C15H16N5O3 (space group P-1)
functional: ML-r2SCAN, quasi-harmonic to first order
mean linear thermal expansion at 300 K by r2SCAN: 20.2 10⁻⁶/K

Y3V12GeN4 (space group P-6m2)
functional: ML-r2SCAN, quasi-harmonic to first order
mean linear thermal expansion at 300 K by r2SCAN: 7.5 10⁻⁶/K

Rh5Os2 (space group R-3m)
functional: ML-r2SCAN, quasi-harmonic to first order
mean linear thermal expansion at 300 K by r2SCAN: 7.4 10⁻⁶/K

Mg4P6N12Se (space group I-43m)
functional: ML-r2SCAN, quasi-harmonic to first order
mean linear thermal expansion at 300 K by r2SCAN: 2.4 10⁻⁶/K